According to ML-r2SCAN+rVV10, bilayer YO (group 194) (remark: this method failed a lab check) has a work of separation of 0.372 J/m².
At the ML-r2SCAN+rVV10 level, bilayer Sb2PS2 (remark: this method failed a lab check) shows a work of separation of 0.344 J/m².
According to ML-r2SCAN+rVV10, bilayer NbFeTe2 (remark: this method failed a lab check) has a work of separation of 0.356 J/m².
At the ML-r2SCAN+rVV10 level, bilayer NbRuTe4 (remark: this method failed a lab check) shows a work of separation of 0.372 J/m².
According to ML-r2SCAN+rVV10, bilayer WCu2Se4 (remark: this method failed a lab check) has a work of separation of 0.311 J/m².
According to ML-r2SCAN+rVV10, bilayer PtTeS (remark: this method failed a lab check) has a work of separation of 0.359 J/m².
At the ML-r2SCAN+rVV10 level, bilayer SiPbSe (remark: this method failed a lab check) shows a work of separation of 0.327 J/m².
At the ML-r2SCAN+rVV10 level, bilayer LuOI (remark: this method failed a lab check) shows a work of separation of 0.265 J/m².